Compound, Symmetry, Method, Result
Ge2IrSe6, P42/mnm, ML-HSE06, estimated VBM–CBM gap 0.00 eV
BaVSn2Ge2O9, P-3m1, ML-r²SCANh, static relative permittivity 14.3